Estimates from a network trained on simulations for materials that may not exist (not calculations).

Calculations on Cu3Ti15Te10S20 (P4/mbm, No. 127) with ML-r2SCAN+rVV10 yield a total magnetic moment per atom of 0.001 Bohr magnetons per atom.
Calculations on La2MnScO6 (P21/c) with ML-r2SCAN+U yield a total magnetic moment per atom of 0.001 Bohr magnetons per atom.